At the ML-r2SCAN+rVV10 level, amorphous Si78Zr13B9 oxide (remark: a learned potential made the glass) shows a density of 2.5 g/cm³.

At the ML-r2SCAN+rVV10 level, amorphous Hf43Zr30Si15Y12 oxide (remark: a learned potential made the glass) shows a density of 6.7 g/cm³.

At the ML-r2SCAN+rVV10 level, a-Ta0.56Ge0.35Zr0.09O2.28 (remark: a learned potential made the glass) shows a density of 6.1 g/cm³.

At the ML-DFT-r2SCAN level, Fe0.53Co0.33B0.1C0.04 metallic glass (remark: a learned potential made the glass) shows a density of 7.8 g/cm³.

At the ML-DFT-r2SCAN level, Ti0.57Zr0.3Ta0.13 metallic glass (remark: a learned potential made the glass) shows a density of 6.7 g/cm³.

According to ML-r2SCAN+rVV10, a-Ta0.16Si0.23Se0.61 (remark: a learned potential made the glass) has a density of 4.8 g/cm³.

At the ML-r2SCAN+rVV10 level, a-Ba0.63Sc0.2Ta0.17O1.355 (remark: a learned potential made the glass) shows a density of 5.7 g/cm³.

According to ML-r2SCAN+rVV10, a-Ti0.79Si0.21O2 (remark: a learned potential made the glass) has a density of 3.5 g/cm³.

According to ML-r2SCAN+rVV10, a-Sr0.58Si0.22Ge0.2O1.42 (remark: a learned potential made the glass) has a density of 4.2 g/cm³.

According to ML-r2SCAN+rVV10, a-SiAlOxNy (Si:Al = 65:35, O:N = 90:10) (remark: a learned potential made the glass) has a density of 2.6 g/cm³.

At the ML-r2SCAN+rVV10 level, a-Zn0.62Sn0.19Hf0.19O1.38 (remark: a learned potential made the glass) shows a density of 6.8 g/cm³.

At the ML-r2SCAN+rVV10 level, a-SiBGeOxNy (Si:B:Ge = 61:21:18, O:N = 64:36) (remark: a learned potential made the glass) shows a density of 2.8 g/cm³.